These calculated values have been blurred a little, so none is exact.

For InP/In0.1875Ga0.8125As0.5Sb0.5 on InP(001), approximate HSE06 with spin–orbit coupling gives the band offset VBM(InP) − VBM(In₀.₁₈₇₅Ga₀.₈₁₂₅As₀.₅Sb₀.₅) as about -0.91 eV.
Turning to the β-Ga₂O₃/β-Ga₁.₂₅Al₀.₇₅O₃ interface, (010) orientation, at the in-plane lattice constant of β-Ga₂O₃ (remark: this method failed a lab check: barrier for holes), the approximate dielectric-dependent hybrid with spin–orbit coupling band offset VBM(β-Ga₂O₃) − VBM(β-Al₀.₇₅Ga₁.₂₅O₃) amounts to about -0.43 eV.
The short answer is that the approximate dielectric-dependent hybrid with spin–orbit coupling band offset VBM(NaTaO₃) − VBM(La₀.₅Bi₀.₅AlO₃) for NaTaO3/La0.5Bi0.5AlO3 on La0.5Bi0.5AlO3(001) is -0.38 eV.
Property: band offset VBM(Si₀.₈₇₅Ge₀.₁₂₅) − VBM(Ge); system: the Ge₀.₁₂₅Si₀.₈₇₅/Ge interface, (110) orientation, at the in-plane lattice constant of Si; approximate HSE06 with spin–orbit coupling value: about -0.99 eV.
As for MgSe/Zn0.625Mg0.375Se0.8125Te0.1875 on InP(001), the band offset VBM(MgSe) − VBM(Zn₀.₆₂₅Mg₀.₃₇₅Se₀.₈₁₂₅Te₀.₁₈₇₅) with approximate HSE06 with spin–orbit coupling comes out at about -0.96 eV.
At the approximate HSE06 with spin–orbit coupling level, the band offset VBM(Si) − VBM(Ge) for Si/Ge on Si0.75Ge0.25(110) is about -0.8 eV.
Modelling the Ge₀.₃₁₂₅Si₀.₆₈₇₅/Ge₀.₀₆₂₅Si₀.₉₃₇₅ interface, (001) orientation, at the in-plane lattice constant of Si with approximate HSE06 with spin–orbit coupling, one finds that the band offset VBM(Si₀.₆₈₇₅Ge₀.₃₁₂₅) − VBM(Si₀.₉₃₇₅Ge₀.₀₆₂₅) is about 0.09 eV.
With the approximate HSE06 with spin–orbit coupling functional, the band offset VBM(In₀.₃₇₅Al₀.₃₁₂₅Ga₀.₃₁₂₅P) − VBM(Al₀.₆₈₇₅Ga₀.₃₁₂₅As) for the In₀.₃₇₅Al₀.₃₁₂₅Ga₀.₃₁₂₅P/Ga₀.₃₁₂₅Al₀.₆₈₇₅As interface, (001) orientation, at the in-plane lattice constant of In₀.₃₁₂₅Al₀.₆₈₇₅P works out to about -0.4 eV.
